Hi all, just a reminder that the ML-estimated thermionic work function of Mn3H2OI12 is 5.07 electronvolts.